Output of a DFT surrogate for real and hypothetical materials.

an ML model of the study of adsorption in HSE06 (starting from r2SCAN's structures) gives the (010) surface of Nb2WBC2 (space group Cmcm) an energy of adsorption of CO from the Heyd–Scuseria–Ernzerhof (HSE06) functional of -1.09 eV.
an ML model of the study of adsorption in HSE06 (starting from r2SCAN's structures) gives the CaGa12O19 (30-31) surface (space group P6_3/mmc) a hydrogen adsorption energy calculated with the HSE06 hybrid functional of -1.08 eV.
ML-RPBE gives the Sc2Pt2Ga (111) surface (space group C2/c) a chlorine adsorption energy calculated with the RPBE functional of -2.07 eV.
an ML model of the study of adsorption in HSE06+D4 (starting from r2SCAN's structures) gives the La3CBi (210) surface (space group Pnma) a H adsorption energy (HSE06+D4) of -1.10 eV.
an ML model of the study of adsorption in HSE06+D4 (starting from r2SCAN's structures) gives the AlSbTa2O8 (010) surface (space group Cmm2) a S adsorption energy (HSE06+D4) of 0.65 eV.
ML-RPBE predicts that the Ti3VB2Sb2 (0001) surface (space group P3m1) has a hydrogen adsorption energy calculated with the RPBE functional of -0.90 eV.
ML-RPBE predicts that the (10-10) surface of Ag2InGe (space group P63/mmc) has a hydrogen adsorption energy calculated with the RPBE functional of 0.29 eV.
an ML model of the study of adsorption in HSE06 (starting from r2SCAN's structures) predicts that the dicalcium stannide (112) surface (space group Pnma) has an energy of adsorption of HCOO from the Heyd–Scuseria–Ernzerhof (HSE06) functional of -3.30 eV.
ML-RPBE gives the WCoNi4 (111) surface (space group C2/m) a hydrogen adsorption energy calculated with the RPBE functional of -0.58 eV.
ML-RPBE predicts that the Sc2SnO3 (213) surface (space group I4/mmm) has a hydrogen adsorption energy calculated with the RPBE functional of -0.15 eV.
ML-r2SCAN predicts that the (114) surface of YPd2Al5 (space group I4/mmm) has a H adsorption energy (r2SCAN) of -0.54 eV.
an ML model of the study of adsorption in HSE06 (starting from r2SCAN's structures) gives the SbAuO4 (011) surface (space group Cmcm) a hydrogen adsorption energy calculated with the HSE06 hybrid functional of -1.82 eV.
ML-RPBE gives the (10-11) surface of Mg3NbAl2 (space group P-3m1) a ΔE_NH2* (RPBE) of -0.86 eV.
ML-r2SCAN predicts that the LiMgCoZn3 (001) surface (space group C2) has a S adsorption energy (r2SCAN) of -2.11 eV.
an ML model of the study of adsorption in HSE06+D4 (starting from r2SCAN's structures) predicts that the GaSiAs (120) surface (space group Pmn2_1) has a H adsorption energy (HSE06+D4) of -0.33 eV.
ML-RPBE gives the Pd9Au2Hg2InAs2 (001) surface (space group Amm2) a chlorine adsorption energy calculated with the RPBE functional of -0.15 eV.
an ML model of the study of adsorption in HSE06 (starting from r2SCAN's structures) gives the Ti2VCo (110) surface (space group Fm-3m) a fluorine adsorption energy calculated with the HSE06 hybrid functional of -2.43 eV.
ML-RPBE gives the (0001) surface of YPd3AgBe (space group R3m) a hydrogen adsorption energy calculated with the RPBE functional of -0.31 eV.
ML-RPBE gives the TiNb3Al2O2 (11-20) surface (space group P3m1) a chlorine adsorption energy calculated with the RPBE functional of -2.08 eV.
ML-RPBE gives the ScRhIr2B2 (010) surface (space group Cmmm) a ΔE_NH2* (RPBE) of -0.69 eV.
an ML model of the study of adsorption in HSE06+D4 (starting from r2SCAN's structures) predicts that the YAg2Te3 (20-1) surface (space group C2/m) has a CO adsorption energy (HSE06+D4) of -0.53 eV.
an ML model of the study of adsorption in HSE06 (starting from r2SCAN's structures) predicts that the In2Hg2GeTe2 (210) surface (space group P4mm) has an oxygen adsorption energy calculated with the HSE06 hybrid functional of 0.76 eV.
an ML model of the study of adsorption in HSE06 (starting from r2SCAN+rVV10's structures) gives the (130) surface of Mg2NiIn3 (space group Cmcm) an energy of adsorption of CO from the Heyd–Scuseria–Ernzerhof (HSE06) functional of -1.49 eV.
ML-RPBE gives the Al2MnSn (110) surface (space group Fm-3m) a ΔE_OH* (RPBE) of -0.82 eV.